Estimates for ideal, clean interfaces

rhombohedral Pd20Te7(11-20) grown on trigonal TiTe2(0001) by ML-estimated r2SCAN+rVV10 -> ideal work of separation (W_sep) 0.92 J m-2
tetragonal MoO2(001) grown on tetragonal Si3Ge(110) [diamond structure (100)] by ML-estimated r2SCAN+rVV10 (remark: this method failed a lab check: work of separation) -> ideal work of separation (W_sep) 1.84 J m-2
orthorhombic ZrSi2(001) grown on hexagonal BaAg5(11-21) by ML-estimated r2SCAN+rVV10 -> ideal work of separation (W_sep) 1.75 J m-2
cubic ThN(100) grown on orthorhombic Nb5B6(010) by ML-estimated r2SCAN+rVV10 -> ideal work of separation (W_sep) 2.49 J m-2
tetragonal Ca4Sb2O(001) grown on orthorhombic LaRhO3(001) by ML-estimated r2SCAN+rVV10 -> ideal work of separation (W_sep) 1.44 J m-2
Sb(0001) deposited on Pd-terminated PdCoO2(0001) by ML-estimated r2SCAN+rVV10 (remark: this method has passed no lab check, and failed one on pairs that react) -> separation work 2.61 J m-2
hexagonal Mg(0001) grown on cubic SrHg(100) by ML-estimated r2SCAN+rVV10 -> ideal work of separation (W_sep) 1.5 J m-2
tetragonal TiAl3(112) grown on cubic ScPt3(110) by ML-estimated r2SCAN+rVV10 -> ideal work of separation (W_sep) 4.62 J m-2
Pm-3m HoTl(110) on F-43m BeSe(110) by ML-estimated r2SCAN+rVV10 (remark: this method failed a lab check: work of separation) -> ideal work of separation (W_sep) 1.22 J m-2
R-3m AgScO2(11-20) on I-42m Cu2CdGeTe4(103) by ML-estimated r2SCAN+rVV10 -> ideal work of separation (W_sep) 0.86 J m-2
P42/ncm AuBr(001) on R-3c AlF3(10-11) by ML-estimated r2SCAN+rVV10 -> ideal work of separation (W_sep) 0.19 J m-2
F-43m NiMnSb(111) on R-3m TlErS2(0001) by ML-estimated r2SCAN+rVV10 (remark: this method failed a lab check: work of separation) -> ideal work of separation (W_sep) 1.04 J m-2
monoclinic NbTe2(20-1) grown on tetragonal ScPO4(110) by ML-estimated r2SCAN+rVV10 (remark: this method failed a lab check: work of separation) -> ideal work of separation (W_sep) 0.22 J m-2
W(111) [Pm-3n] grown on tetragonal MgGeAs2(100) by ML-estimated r2SCAN+rVV10 (remark: this method failed a lab check: work of separation) -> ideal work of separation (W_sep) 3.81 J m-2
rhombohedral PdCoO2(01-12) grown on monoclinic HfS3(001) by ML-estimated r2SCAN+rVV10 (remark: this method failed a lab check: work of separation) -> ideal work of separation (W_sep) 0.54 J m-2
Cmcm ZrSi2(010) on I41/a SrWO4(112) by ML-estimated r2SCAN+rVV10 (remark: this method failed a lab check: work of separation) -> ideal work of separation (W_sep) 1.45 J m-2
cubic LaRu2(110) grown on cubic GaAs(100) by ML-estimated r2SCAN+rVV10 (remark: this method failed a lab check: work of separation) -> ideal work of separation (W_sep) 2.46 J m-2
tetragonal BaTe3(100) grown on cubic Mg2Ge(111) by ML-estimated r2SCAN+rVV10 -> ideal work of separation (W_sep) 1.04 J m-2
rhombohedral RbLaS2(10-11) grown on tetragonal TmOI(001) by ML-estimated r2SCAN+rVV10 -> ideal work of separation (W_sep) 0.17 J m-2
Fm-3m NbN(100) on P42/n Hf3Ge(100) by ML-estimated r2SCAN+rVV10 -> ideal work of separation (W_sep) 2.99 J m-2
hexagonal NbAu2(11-20) grown on orthorhombic GeS(100) by ML-estimated r2SCAN+rVV10 (remark: this method failed a lab check: work of separation) -> ideal work of separation (W_sep) 1.39 J m-2
hexagonal Ta2AlC(0001) grown on tetragonal ZrO2(001) by ML-estimated r2SCAN+rVV10 (remark: this method failed a lab check: work of separation) -> ideal work of separation (W_sep) 2.79 J m-2
tetragonal TiAl3(001) grown on monoclinic ZrTe3(001) by ML-estimated r2SCAN+rVV10 -> ideal work of separation (W_sep) 1.82 J m-2
orthorhombic MoGe2(001) grown on tetragonal Sn(100) by ML-estimated r2SCAN+rVV10 -> ideal work of separation (W_sep) 2.19 J m-2
P4/nmm TaMoN(001) on R-3c Zr3O(11-23) by ML-estimated r2SCAN+rVV10 -> ideal work of separation (W_sep) 3.09 J m-2
cubic PdCu3(100) grown on orthorhombic Sr2Ge(001) by ML-estimated r2SCAN+rVV10 (remark: this method failed a lab check: work of separation) -> ideal work of separation (W_sep) 2.01 J m-2
P63mc CdSe(0001)B on F-43m ZnTe(111)A by ML-estimated r2SCAN+rVV10 -> ideal work of separation (W_sep) 1.36 J m-2
I41md TaAs(001) on Fddd TiGe2(111) by ML-estimated r2SCAN+rVV10 -> ideal work of separation (W_sep) 3.26 J m-2
P63/mmc Ta4AlC3(0001) on P6/mmm LaZn5(0001) by ML-estimated r2SCAN+rVV10 -> ideal work of separation (W_sep) 4.04 J m-2
hexagonal Co(0001) grown on hexagonal Ru(10-10) by ML-estimated r2SCAN+rVV10 -> ideal work of separation (W_sep) 4.86 J m-2
cubic BaF2(110) grown on rhombohedral KBiS2(10-14) by ML-estimated r2SCAN+rVV10 -> ideal work of separation (W_sep) 0.55 J m-2
monoclinic BiVO4(010) grown on trigonal CaCd2P2(0001) by ML-estimated r2SCAN+rVV10 -> ideal work of separation (W_sep) 0.76 J m-2